Surrogate-model predictions

Task: estimate the ML-predicted HSE06 result for Cd on Ga's site next to interstitial Na in wurtzite GaN (P63mc) (remark: shallow levels aren't counted).
Answer: (+1/0) thermodynamic transition level above the valence band edge 0.04 eV

Q: What does ML-HSE06 give for a complex of Al replacing Si and B replacing Si in hafnon (HfSiO4) (remark: shallow levels aren't counted)?
A: The (−1/−2) thermodynamic transition level above the valence band edge is 1.69 eV.

Q: What does estimated HSE06 give for a complex of Cd replacing Sc and Hf replacing Sc in bixbyite Sc2O3 (remark: shallow levels aren't counted)?
A: The (+2/+1) thermodynamic transition level above the valence band edge is 0.42 eV.

Q: What does ML-HSE06 give for a complex of Ta replacing B and Ti replacing B in zinc-blende BN (remark: shallow levels aren't counted)?
A: The (+3/+2) thermodynamic transition level above the valence band edge is 2.02 eV.

Q: What does estimated HSE06 give for a complex of S replacing O and interstitial H in orthorhombic N2 O1 Si2 (Cmc21) (remark: shallow levels aren't counted)?
A: The (+1/−1) thermodynamic transition level above the valence band edge is 3.79 eV.

Q: What does ML-estimated HSE06 give for a complex of Si replacing Hf and interstitial Fe in monoclinic HfO2 (P21/c) (remark: shallow levels aren't counted)?
A: The (+4/+3) thermodynamic transition level above the valence band edge is 1.01 eV.

Q: What does ML-estimated HSE06 give for a complex of N replacing O and P replacing La in hexagonal La2O3 (remark: shallow levels aren't counted)?
A: The (+6/+5) thermodynamic transition level above the valence band edge is 1.45 eV.

Q: What does surrogate HSE06 give for a complex of Sr replacing Si and interstitial H in zinc-blende SiC (remark: shallow levels aren't counted)?
A: The (+1/0) thermodynamic transition level above the valence band edge is 0.55 eV.

Task: estimate the ML-estimated HSE06 result for a complex of Re at a substitutional site and interstitial O in Ge-I (remark: shallow levels aren't counted).
Answer: (+3/+2) thermodynamic transition level above the valence band edge 0.12 eV

Q: What does ML-predicted HSE06 give for a complex of N replacing O and W replacing Zr in m-ZrO2 (remark: shallow levels aren't counted)?
A: The (−1/−2) thermodynamic transition level above the valence band edge is 5.07 eV.

Q: What does ML-HSE06 give for a complex of Li replacing Be and an O vacancy defect in α-BeO (remark: shallow levels aren't counted)?
A: The (−1/−3) thermodynamic transition level above the valence band edge is 9.02 eV.

Task: estimate the surrogate HSE06 result for Sn on Ge's site next to a vacancy of Si in zinc-blende SiGe (F-43m) (an ordered alloy) (remark: shallow levels aren't counted).
Answer: (−1/−2) thermodynamic transition level above the valence band edge 0.81 eV

Q: What does ML-predicted HSE06 give for a complex of Ag at a substitutional site and In at a substitutional site in diamond cubic Si (remark: shallow levels aren't counted)?
A: The acceptor ionization energy (0/−1) is 0.67 eV.

Q: What does surrogate HSE06 give for a complex of Ag replacing Zr and Ti replacing Si in tetragonal O4 Si1 Zr1 (I41/amd) (remark: shallow levels aren't counted)?
A: The (+1/0) thermodynamic transition level above the valence band edge is 0.21 eV.

Q: What does surrogate HSE06 give for a complex of C replacing S and Fe replacing Mo in 2H-MoS2 (P63/mmc) (remark: shallow levels aren't counted)?
A: The acceptor ionization energy (0/−1) is 0.72 eV.

Q: What does estimated HSE06 give for a complex of Cd replacing In and interstitial Na in cubic In2O3 (remark: shallow levels aren't counted)?
A: The (+1/0) thermodynamic transition level above the valence band edge is 0.35 eV.

Task: estimate the surrogate HSE06 result for a complex of Y replacing Si and an O vacancy defect in alpha-quartz SiO2 (P3221) (remark: shallow levels aren't counted).
Answer: (+1/−1) thermodynamic transition level above the valence band edge 4.46 eV

Q: What does estimated HSE06 give for a complex of interstitial Cu and interstitial N in cassiterite (SnO2) (remark: shallow levels aren't counted)?
A: The (+4/+3) thermodynamic transition level above the valence band edge is 0.49 eV.

Task: estimate the ML-estimated HSE06 result for Al on Mg's site next to interstitial Mg in MgO (Fm-3m) (remark: shallow levels aren't counted).
Answer: (+3/+2) thermodynamic transition level above the valence band edge 5.1 eV

Q: What does estimated HSE06 give for a complex of Hf replacing W and Ta replacing W in 2H-WS2 (P63/mmc) (remark: shallow levels aren't counted)?
A: The (−1/−2) thermodynamic transition level above the valence band edge is 0.68 eV.

Q: What does surrogate HSE06 give for Si on Al's site next to interstitial N in theta-Al2O3 (C2/m) (remark: shallow levels aren't counted)?
A: The (+3/+2) thermodynamic transition level above the valence band edge is 0.17 eV.

Task: estimate the ML-HSE06 result for a complex of N replacing O and interstitial O in β-Ga2O3 (remark: shallow levels aren't counted).
Answer: (+2/+1) thermodynamic transition level above the valence band edge 1.83 eV

Q: What does surrogate HSE06 give for a complex of Hf replacing Al and interstitial Co in wurtzite AlN (remark: shallow levels aren't counted)?
A: The (+3/+2) thermodynamic transition level above the valence band edge is 0.96 eV.

Q: What does ML-HSE06 give for a complex of Na replacing Zn and Sr replacing Zn in zinc-blende ZnS (F-43m) (remark: shallow levels aren't counted)?
A: The acceptor ionization energy (0/−1) is 0.19 eV.

Q: What does ML-HSE06 give for a complex of Be replacing Ga and Sc replacing Ga in monoclinic Ga1 In1 O4 Zn1 (P2/m) (ordered alloy phase) (remark: shallow levels aren't counted)?
A: The acceptor ionization energy (0/−1) is 0.81 eV.

Q: What does estimated HSE06 give for interstitial H next to interstitial Na in HfZrO4 (Pc) (an ordered alloy) (remark: shallow levels aren't counted)?
A: The (+2/0) thermodynamic transition level above the valence band edge is 3.76 eV.

Q: What does estimated HSE06 give for a complex of an As vacancy defect and interstitial Fe in B3 AlAs (remark: shallow levels aren't counted)?
A: The acceptor ionization energy (0/−1) is 1.52 eV.

Task: estimate the estimated HSE06 result for Sn on Zn's site next to interstitial Be in wurtzite ZnO (P63mc) (remark: shallow levels aren't counted).
Answer: (+4/+2) thermodynamic transition level above the valence band edge 1.51 eV

Task: estimate the ML-HSE06 result for a complex of Se at a substitutional site and interstitial Be in cubic C (Fd-3m) (remark: shallow levels aren't counted).
Answer: (+2/+1) thermodynamic transition level above the valence band edge 2.3 eV

Task: estimate the estimated HSE06 result for a complex of N replacing O and Sn replacing Y in cubic Y2O3 (Ia-3) (remark: shallow levels aren't counted).
Answer: (+4/+3) thermodynamic transition level above the valence band edge 0.97 eV

Task: estimate the ML-estimated HSE06 result for a complex of antisite O on the La sublattice and W replacing La in rhombohedral LaAlO3 (R-3c) (remark: shallow levels aren't counted).
Answer: (−2/−3) thermodynamic transition level above the valence band edge 4.29 eV

Q: What does estimated HSE06 give for a complex of Cl replacing O and F replacing O in rutile GeO2 (remark: shallow levels aren't counted)?
A: The (+2/0) thermodynamic transition level above the valence band edge is 3.65 eV.